Within ML-r2SCAN, In1 Se1 Zn1 Zr1 (Pmmm, no. 47) is found to have an absorptive part of the interband relative permittivity at 1.25 eV of 17.2.
Within ML-r2SCAN, Ag1 Ba2 Pd1 (Amm2, no. 38) is found to have an absorptive part of the interband relative permittivity at 1.25 eV of 15.8.
Mo4 Ta5 Zn1 (P4/mmm, no. 123) was studied in ML-r2SCAN, where its absorptive part of the interband relative permittivity at 1.25 eV equals 37.2.
Within ML-r2SCAN, B2 Hf2 Rh5 Sn1 (P4/mbm, no. 127) is found to have an absorptive part of the interband relative permittivity at 1.25 eV of 20.5.
Within ML-r²SCAN+rVV10, YSc2O4 (C2/m) is found to have an absorptive part of the interband relative permittivity at 1.25 eV of 4.03.
Within ML-r2SCAN, Au1 Ge1 Pt8 Zn6 (Cm, no. 8) is found to have an absorptive part of the interband relative permittivity at 1.25 eV of 24.5.
Al16 Ge5 Hf6 Pd27 (P4/mmm, no. 123) was studied in ML-r2SCAN, where its absorptive part of the interband relative permittivity at 1.25 eV equals 23.3.
Within ML-r2SCAN, Al1 Bi3 Ca4 (P-6m2, no. 187) is found to have an absorptive part of the interband relative permittivity at 1.25 eV of 5.37.
Nb4CN3 (P-62m) was studied in ML-r2SCAN, where its absorptive part of the interband relative permittivity at 1.25 eV equals 19.6.
Au5 Ba2 Ru3 (P-4m2, no. 115) was studied in ML-r2SCAN, where its absorptive part of the interband relative permittivity at 1.25 eV equals 26.7.
Ir1 La12 Pt2 Rh6 (Cm, no. 8) was studied in ML-r2SCAN, where its absorptive part of the interband relative permittivity at 1.25 eV equals 25.7.
Tc2 Tm1 (P63/mmc, no. 194) was studied in ML-r2SCAN, where its absorptive part of the interband relative permittivity at 1.25 eV equals 50.6.
Within ML-r²SCAN+rVV10, Bi2 Ca1 Mg1 (P4/nmm, no. 129) is found to have an absorptive part of the interband relative permittivity at 1.25 eV of 2.08.
Within ML-r²SCAN+rVV10, Sb6SnBi2Te3 (C2/m) is found to have an absorptive part of the interband relative permittivity at 1.25 eV of 74.
Within ML-r2SCAN, La6 Pt8 Si18 Ti3 Zr3 (P4/mmm, no. 123) is found to have an absorptive part of the interband relative permittivity at 1.25 eV of 25.4.
Within ML-r2SCAN, Au1 Ir1 Y1 (C2/m, no. 12) is found to have an absorptive part of the interband relative permittivity at 1.25 eV of 27.0.
K3 Pt3 Pu2 S8 Zr1 (I4mm, no. 107) was studied in ML-r²SCAN+rVV10, where its absorptive part of the interband relative permittivity at 1.25 eV equals 4.06.
Within ML-r²SCAN+rVV10, P1 S1 U1 (P4/nmm, no. 129) is found to have an absorptive part of the interband relative permittivity at 1.25 eV of 14.7.
Al1 Au4 Mg2 Si1 (P4/mmm, no. 123) was studied in ML-r2SCAN, where its absorptive part of the interband relative permittivity at 1.25 eV equals 40.8.
Within ML-r2SCAN, Au1 Hf1 Ni6 Pt6 Si4 (P3m1, no. 156) is found to have an absorptive part of the interband relative permittivity at 1.25 eV of 31.6.
Within ML-r2SCAN, NaHoSi (P4/nmm) is found to have an absorptive part of the interband relative permittivity at 1.25 eV of 11.3.
Within ML-r2SCAN, Ca6 P1 Pt6 Si2 (Fdd2, no. 43) is found to have an absorptive part of the interband relative permittivity at 1.25 eV of 25.0.
Pb3 Pd1 Sr5 (P63/mcm, no. 193) was studied in ML-r2SCAN, where its absorptive part of the interband relative permittivity at 1.25 eV equals 15.1.
La4Zn3Ru2Rh3Au (P31m) was studied in ML-r2SCAN, where its absorptive part of the interband relative permittivity at 1.25 eV equals 35.3.